Crystal; Space group; Functional; Remark; Highest phonon wavenumber at q = 0 (without LO–TO splitting) [cm-1]
lithium niobium oxide LiNbO3; Pbcm; ML-r²SCANh; without LO-TO splitting; 907
Hf-Fe-Rh-Al compound HfFeRhAl; F-43m; ML-r2SCAN meta-GGA; without LO-TO splitting; 293
Cs2NbOCl5; I4mm; ML-HSE06 hybrid DFT; without LO-TO splitting; 767
V3Cu3Pt6Au3O25; Cmmm; ML-r2SCAN meta-GGA; without LO-TO splitting; 747